Estimated by a model fitted to DFT

| formula | space group | system | theory | remark | result |
|---|---|---|---|---|---|
| Cu2O | Pn-3m | Ca on Cu's site next to Na on Cu's site | ML-predicted DFT-HSE06 | shallow levels aren't counted | (-1/+1) level relative to the valence band maximum 1.86 eV |
| zinc-blende GaAs | F-43m | N on As's site next to W on Ga's site | estimated DFT-HSE06 | shallow levels aren't counted | (+1/+2) level relative to the valence band maximum 0.09 eV |